Rough figures, taken from calculations and perturbed at random.

For $\mathrm{V_{Sc}}$-mediated $\mathrm{Ti_{Sc}}$ diffusion in Sc$_2$O$_3$ (Ia$\bar{3}$, no. 206, bixbyite, q = -2), the approximate HSE06 hybrid DFT energy of the highest-lying transition state in which the impurity atom moves is 2.76 eV.
Using approximate HSE06 hybrid DFT, we find that the energy of the highest-lying transition state in which the impurity atom moves for $\mathrm{V_{Zn}}$-mediated $\mathrm{Li_{Zn}}$ diffusion in ZnSe (F$\bar{4}$3m, no. 216, zinc-blende, q = -3) (remark: The guest and the vacancy have formal charges of one sign, so they may repel, and be kept together only by the definition) is about 0.01 eV.
Next is $\mathrm{V_{Al}}$-mediated $\mathrm{Ca_{Al}}$ diffusion in Al$_2$O$_3$ (R$\bar{3}$c, no. 167, corundum, q = -4) (remark: 2 of the search's elastic bands or relaxations gave no result, which could hide a lower path; The guest and the vacancy have formal charges of one sign, so they may repel, and be kept together only by the definition), where approximate r2SCAN meta-GGA puts the energy of the highest-lying transition state in which the impurity atom moves at about 2.36 eV.
Approximate HSE06 hybrid DFT energy of the highest-lying transition state in which the impurity atom moves for $\mathrm{V_{Y}}$-mediated $\mathrm{Fe_{Y}}$ diffusion in YOF (R$\bar{3}$m, no. 166, rhombohedral, q = -3, unpaired electrons: 5): about 2.3 eV.
With approximate HSE06 hybrid DFT, the energy of the highest-lying transition state in which the impurity atom moves for $\mathrm{V_{C}}$-mediated $\mathrm{B_{C}}$ diffusion in SiC (P6$_3$mc, no. 186, 4H, q = +1) is about 4.0 eV.
[approximate r2SCAN meta-GGA] The energy of the highest-lying transition state in which the impurity atom moves for Ti migration by the vacancy mechanism in Ga2O3 (C2/m, β-phase, on Ga's site, paired with a vacancy of Ga, charge -2) is about 2.36 eV.
For the energy of the highest-lying transition state in which the impurity atom moves of $\mathrm{V_{Si}}$-mediated $\mathrm{S_{Si}}$ diffusion in SiC (P6$_3$mc, no. 186, 4H, q = -2), approximate HSE06 hybrid DFT yields 3.32 eV.
If approximate r2SCAN meta-GGA is used for $\mathrm{V_{Ti}}$-mediated $\mathrm{Ni_{Ti}}$ diffusion in Ti (P6$_3$/mmc, no. 194, hcp), the resulting energy of the highest-lying transition state in which the impurity atom moves is 0.6 eV.
The approximate r2SCAN meta-GGA energy of the highest-lying transition state in which the impurity atom moves for $\mathrm{V_{Zn}}$-mediated $\mathrm{Ga_{Zn}}$ diffusion in ZnSe (F$\bar{4}$3m, no. 216, zinc-blende, q = -1) is 1.42 eV.
The entry for La migration by the vacancy mechanism in ZrO2 (P21/c, monoclinic, on Zr's site, paired with a vacancy of Zr, charge -5) records the approximate r2SCAN meta-GGA energy of the highest-lying transition state in which the impurity atom moves as about 2.96 eV.
The approximate r2SCAN meta-GGA energy of the highest-lying transition state in which the impurity atom moves for $\mathrm{V_{O}}$-mediated $\mathrm{F_{O}}$ diffusion in MgO (Fm$\bar{3}$m, no. 225, rock-salt, q = +3) (remark: The guest and the vacancy have formal charges of one sign, so they may repel, and be kept together only by the definition) is 1.5 eV.
According to approximate r2SCAN meta-GGA, the energy of the highest-lying transition state in which the impurity atom moves for $\mathrm{V_{Ta}}$-mediated $\mathrm{Ag_{Ta}}$ diffusion in TaN (P$\bar{6}$m2, no. 187, WC-type) equals 1.37 eV.
Result for $\mathrm{V_{Ta}}$-mediated $\mathrm{Mo_{Ta}}$ diffusion in TaN (P$\bar{6}$m2, no. 187, WC-type), approximate r2SCAN meta-GGA level, energy of the highest-lying transition state in which the impurity atom moves: about 4.04 eV.
For a system consisting of $\mathrm{V_{O}}$-mediated $\mathrm{S_{O}}$ diffusion in GeO$_2$ (P4$_2$/mnm, no. 136, rutile, q = 0), the approximate HSE06 hybrid DFT energy of the highest-lying transition state in which the impurity atom moves is 2.09 eV.
